{"formula": "Zn2SiO4", "sg": "Pnma", "case": "In on Zn's site", "xc": "ML-HSE06 hybrid DFT", "remark": "further charges may be stable", "transition level ε(+/0) measured from the VBM [eV]": 4.39}
{"formula": "Au11Al6", "sg": "I-4", "xc": "ML-HSE06 hybrid DFT", "estimated band-gap energy [eV]": 0.00}